Rough figures, taken from calculations and perturbed at random

Formula  System  Functional  Transition level below conduction band (0/-1) [eV]
GaN  substitutional Mg on the Ga site  approximate DFT-HSE06  3.29